Formula; Symmetry; Method; Result
Cs2CdGe; Cmcm; ML-r2SCAN meta-GGA; energy of cohesion 1.8 eV per atom
SrCaGa2; Pmc21, orthorhombic; ML-r2SCAN meta-GGA; imaginary dielectric function ε_2(633 nm) 16